Compound; Space group; Theory; Largest site-resolved magnetic moment [Bohr magnetons]
MnPtFe4; P1; ML-r²SCAN; 3.62
Mn2NiSi3; P63/mcm; ML-r²SCAN; 2.44
rhombohedral Zn4Fe3Cu3Ni2Ag4; R3m; ML-r2SCAN+rVV10; 2.95
triclinic V8Rh15InO32; P1; ML-r2SCAN+U; 1.47
orthorhombic Gd2Cd2O5; Pbcn; ML-r²SCAN; 6.9
monoclinic FeAlIrS5; P21/c; ML-r2SCAN+rVV10; 3.06
tetragonal GdHBi2; P4/nmm; ML-r2SCAN+rVV10; 7.1
orthorhombic LiNi2Y3O4(BO3)2; Pbam; ML-r2SCAN+U; 1.69